# Machine-learning estimates (not calculations)

compound & functional & remark & electron barrier [eV] \\
\hline
Sc(0001)/1L PtSe$_2$ & ML-r2SCAN+rVV10 with HSE06 band edges & this method failed a lab check & 1.38 \\